Machine-learning estimates, not calculations

[ML-predicted r²SCAN] ZrSiO4 (I4_1/amd), bismuth diffusing interstitially, zircon-type, q = +3: migration barrier = 1.21 eV
[ML-r²SCAN] Sc2O3 (Ia-3), diffusion of the Hf_Sc-V_Sc complex, bixbyite, q = -2: migration barrier = 3.01 eV
[estimated r²SCAN] NiSi (Pnma), diffusion of the Ge_Si-V_Si complex, orthorhombic: migration barrier = 1.61 eV
[estimated r²SCAN] ZnSe, molybdenum diffusing interstitially, q = +1: migration barrier = 0.89 eV
[estimated r²SCAN] CdTe, diffusion of the Mn_Cd-V_Cd complex, q = 0: migration barrier = 1.39 eV
[ML-HSE06] SrTiO3 (I4/mcm), cadmium diffusing interstitially, tetragonal, q = 0: migration barrier = 1.16 eV
[ML-estimated HSE06] BAs (F-43m), Bi migration by the interstitial mechanism, zinc-blende, charge +1: migration barrier = 1.85 eV
[ML-r²SCAN] GaN, iron diffusing interstitially, q = +3: migration barrier = 1.65 eV
[surrogate r²SCAN] CoSi2 (Fm-3m), diffusion of the W_Si-V_Si complex, fluorite-type: migration barrier = 2.25 eV
[estimated HSE06] SiO2 (P3_221), vanadium diffusing interstitially, α-quartz, q = +3: migration barrier = 0.58 eV
[ML-estimated r²SCAN] GaAs, diffusion of the O_As-V_As complex, q = -2: migration barrier = 2.64 eV
[surrogate r²SCAN] Ge (Fd-3m), Cl migration by the interstitial mechanism, diamond-cubic, charge -1: migration barrier = 1.11 eV
[surrogate r²SCAN] TaC (Fm-3m), diffusion of the Mo_Ta-V_Ta complex, rock-salt: migration barrier = 5.09 eV
[ML-r²SCAN] ZnO (P63mc), S migration by the interstitial mechanism, wurtzite, charge -2: migration barrier = 0.95 eV
[estimated r²SCAN] In2O3 (Ia-3), niobium diffusing interstitially, bixbyite, q = +4: migration barrier = 1.54 eV
[ML-r²SCAN] Y3Al5O12 (Ia-3d), C migration by the interstitial mechanism, garnet, charge -2: migration barrier = 1.53 eV
[surrogate r²SCAN] BeO (P6_3mc), diffusion of the Te_O-V_O complex, wurtzite, q = -2: migration barrier = 5.75 eV
[ML-HSE06] GaSb, diffusion of the Hf_Ga-V_Ga complex, q = -2: migration barrier = 1.98 eV
[ML-predicted r²SCAN] ZrO2 (P42/nmc), Te migration by the vacancy mechanism, tetragonal, on O's site, paired with a vacancy of O, charge 0: migration barrier = 3.15 eV
[ML-r²SCAN] TiO2 (I4_1/amd), selenium diffusing interstitially, anatase, q = +2: migration barrier = 1.46 eV
[surrogate HSE06] ZnTe (F-43m), Mg migration by the interstitial mechanism, zinc-blende, charge +2: migration barrier = 0.73 eV
[ML-predicted HSE06] Al2O3 (C2/m), W migration by the interstitial mechanism, θ-phase, charge +3: migration barrier = 1.55 eV
[ML-estimated r²SCAN] SiC (F-43m), diffusion of the Cu_C-V_C complex, 3C, q = +1: migration barrier = 4.89 eV
[ML-HSE06] HfSiO4 (I4_1/amd), ruthenium diffusing interstitially, zircon-type, q = 0: migration barrier = 0.98 eV
[surrogate r²SCAN] Ta (Im-3m), K migration by the vacancy mechanism, bcc, on Ta's site, paired with a vacancy of Ta: migration barrier = 1.4 eV
[ML-HSE06] GeO2 (P42/mnm), C migration by the interstitial mechanism, rutile, charge +2: migration barrier = 1.72 eV
[estimated r²SCAN] LiTaO3 (R3c), diffusion of the S_O-V_O complex, rhombohedral, q = +2: migration barrier = 2.03 eV
[estimated HSE06] Ga2O3 (C2/m), diffusion of the Mn_Ga-V_Ga complex, β-phase, q = -4: migration barrier = 1.96 eV
[estimated r²SCAN] Si (Fd-3m), Sc migration by the interstitial mechanism, diamond-cubic, charge +3: migration barrier = 1.34 eV
[estimated r²SCAN] HfO2 (Pca2_1), palladium diffusing interstitially, polar orthorhombic, q = +2: migration barrier = 2.13 eV
[ML-estimated r²SCAN] Cu2O (Pn-3m), tungsten diffusing interstitially, cuprite, q = +6: migration barrier = 1.5 eV
[ML-estimated r²SCAN] SnO (P4/nmm), antimony diffusing interstitially, tetragonal, q = +5: migration barrier = 1.57 eV